ML estimates for materials that may not exist (not first-principles results):

| Crystal | Space group | System | Theory | Remark | Result |
|---|---|---|---|---|---|
| rhombohedral Al2O3 (0001)/rhombohedral RbLuSe2 (10-14) junction | - | - | ML-r2SCAN+rVV10 with HSE06 band edges | - | valence band offset (Al2O3 relative to RbLuSe2) -2.85 eV |
| triclinic SeTe | No. 1 | F at the Se position | ML-HSE | further charges may be stable | (0/−) level relative to the valence band maximum 0.60 eV |
| In0.8125Ga0.1875P/In0.6875Ga0.3125P interface on a (110) In0.1875Al0.8125P substrate | - | - | ML-HSE06 with spin–orbit coupling | this method failed a lab check | valence band offset (In0.8125Ga0.1875P relative to In0.6875Ga0.3125P) 0.05 eV |
| amorphous C31H31Zr24N14 at 2.484 g/cm³ | - | - | ML-r²SCAN | a learned potential made the glass | total dielectric constant (electronic + ionic) 16.2 |
| orthorhombic AuNb4Ta3 | No. 47 | - | ML-r²SCAN | - | G 58 GPa |
| hexagonal AuPt2Sb2Sn (10-18) | No. 194 | - | ML-RPBE | - | RPBE-calculated hydrogen adsorption energy ΔE_H* 0.05 eV |
| Al–Sr–Si–O glass (21.8 at.% Al, 10.1 at.% Sr, 8.5 at.% Si and 59.7 at.% O) | - | - | an ML model of a learned potential | - | density 3.18 g/cm^3 |
| orthorhombic Ba2ClSb | No. 62 | - | ML-r2SCAN+rVV10 | - | electron effective mass 0.56 m_0 |
| monolayer h-BN on Pd(110) | - | - | ML-r2SCAN+rVV10 with HSE06 band edges | this method failed a lab check | n-SBH 2.69 eV |
| Sb3Zr on top of Al2O3 | - | - | ML-r²SCAN | a learned potential made the glass | rigid work of separation 0.49 J/m^2 |
| tetragonal GdO4V | No. 82 | Mg at the Gd position | ML-DD-RSH-CAM | further charges may be stable | (0/−) level relative to the valence band maximum 1.87 eV |
| ZnWNF5 | Pmn21 | - | ML-HSE | - | ε_s 6.42 |
| amorphous SiO2/HfO2 with an oxide layer of 75% Yb and 25% Ga | - | - | ML-r²SCAN | a learned potential made the glass; this method failed a lab check; the HfO2 is largely crystalline | threshold voltage shift ΔV_th -0.182 V |
| hexagonal Ag2O15SrTi5V2 | No. 194 | - | ML-r2SCAN and HSE06 | - | ε_s 46.3 |
| orthorhombic GaPdY2 (210) | No. 51 | - | ML-r²SCAN | - | E_vac − E_F 3.43 eV |
| In–Sn–W–Hf–O glass (14.9 at.% In, 8.5 at.% Sn, 5.8 at.% W, 4.7 at.% Hf and 66.1 at.% O) | - | - | ML-r2SCAN+rVV10 | a learned potential made the glass | density 7.17 g/cm^3 |